Calculated results with some random noise added

Q: What does approximate HSE06 give for a F$_{\mathrm{O}}$-In$_{\mathrm{Hf}}$ pair in monoclinic HfO$_2$?
A: The binding energy (positive if they attract) (between neutral defects) is 5.77 eV.

Task: estimate the approximate HSE06 result for a Ge$_{\mathrm{Si}}$-V$_{\mathrm{Si}}$ pair in 4H-SiC in P6$_3$mc (remark: Ge_Si–v_Si can rearrange into a lower defect; v_Si can rearrange into a lower defect).
Answer: binding energy (positive if they attract) (Ge_Si(0) + v_Si(-1) → Ge_Si–v_Si(-1)) -0.21 eV

Q: What does approximate HSE06 give for a C$_{\mathrm{O}}$-Hf$_{\mathrm{Zr}}$ pair in monoclinic ZrO$_2$ in P2$_1$/c?
A: The binding energy (positive if they attract) (Fermi level at mid-gap) is 0 eV.

Task: estimate the approximate HSE06 result for a Ca$_{\mathrm{Ga}}$-Ge$_{\mathrm{Ga}}$ pair in wurtzite GaN in P6$_3$mc.
Answer: binding energy (positive if they attract) (Ca_Ga(0) + Ge_Ga(+1) → Ca_Ga–Ge_Ga(+1)) 0.5 eV

Task: estimate the approximate HSE06 result for C on O's site next to interstitial Ga in beta-Ga2O3 in C2/m.
Answer: binding energy (positive if they attract) (C_O(0) + Ga_i(+1) → C_O–Ga_i(+1)) 3.73 eV

Q: What does approximate HSE06 give for a C$_{\mathrm{Si}}$-Ga$_{\mathrm{Si}}$ pair in α-quartz SiO$_2$?
A: The binding energy (positive if they attract) (C_Si(0) + Ga_Si(-1) → C_Si–Ga_Si(-1)) is 0.44 eV.

Q: What does approximate HSE06 give for a N$_{\mathrm{As}}$-N$_{\mathrm{As}}$ pair in zincblende GaAs?
A: The binding energy (positive if they attract) (N_As(0) + N_As(0) → N_As–N_As(0)) is -0.52 eV.

Task: estimate the approximate HSE06 result for a Ge$_{\mathrm{Al}}$-Zn$_{\mathrm{Al}}$ pair in wurtzite AlN.
Answer: binding energy (positive if they attract) (Fermi level at the conduction band's bottom) -0.56 eV

Task: estimate the approximate HSE06 result for an Au$_{\mathrm{Si}}$-C$_{\mathrm{Si}}$ pair in c-Si.
Answer: binding energy (positive if they attract) (Fermi level at the valence band's top) 0.49 eV